The numbers that follow are not calculations or measurements: all are machine-learned estimates of what the specified method would give. Some random noise has been added.

Property: defect-pair binding energy (all species neutral, positive for attraction); system: a defect pair in ZnS with a single Ru interstitial next to an extra S atom between lattice sites; ML-estimated HSE06 value: about 1.9 eV.
For the pair binding energy for interstitial Au and Zn occupying one Si site in adjacent positions in the SiGe, ordered as zinc blende (the real alloy is random) lattice (remark: all defects neutral), the ML-estimated HSE06 value is 1.2 eV.
For a system consisting of Cu at an interstitial site next to one Ba atom in place of a host Si atom in Si (Fd-3m), the ML-estimated HSE06 binding energy (neutral pair relative to its separate neutral parts, positive if bound) is 2.16 eV.
ML-estimated r2SCAN predicts the interfacial work of separation (both surfaces relaxed, impurity retained by the one that binds it more strongly) for CrB-type VB(111) coated with Pd(111), with Si at a coverage of 0.44 ML at the boundary (remark: not checked against measurements) to be 2.4 J/m².
In ML-estimated HSE06, the defect-pair binding energy (all species neutral, positive for attraction) associated with a single Nb atom replacing Si and a single Ge atom replacing Si in adjacent positions in the silicon lattice is 0.2 eV.
Entry for the defect formed when the Al vacancy captures F at an interstitial site in zinc-blende AlAs: ML-estimated HSE06 pairing energy (isolated neutral defects minus neutral pair, positive if bound) = about 1.3 eV.
Within ML-estimated HSE06, the pair binding energy (energy of the isolated neutral defects minus that of the neutral pair) for the Ga-on-Ge substitution directly beside substitutional Si in germanium comes to about 0.0 eV.
ML-estimated r2SCAN+rVV10 puts the work of separation (relaxed separated slabs minus the joined interface, per unit area, with the impurity on its preferred side) for Ti-ended Mn5Si3-type Ti5Si3(0001) coated with Nb(110), with S at an areal density of 13.9 nm^-2 at the boundary (remark: this method has passed no lab check, and failed one on pairs that react) at 3.33 J/m².
The dopant segregation energy (best interface site relative to the semiconductor interior, negative if the interface is preferred) for a single Se atom replacing Si at the Au (fcc)/Si(111) interface (remark: an idealized interface), according to ML-estimated r2SCAN, is -1.4 eV.
If you need the segregation energy (negative when the best interface site is more stable than a site inside the semiconductor) for Ta at an interstitial site located at the Si(110)/YB12 boundary (remark: an idealized interface), ML-estimated r2SCAN gives -1.9 eV.
For the nearest-neighbour configuration of a vacancy on the Mo sublattice and a single Zr atom replacing Mo in bulk 2H-MoS2, the pair binding energy (energy of the isolated neutral defects minus that of the neutral pair) at the ML-estimated HSE06 level of theory is about 0.4 eV.
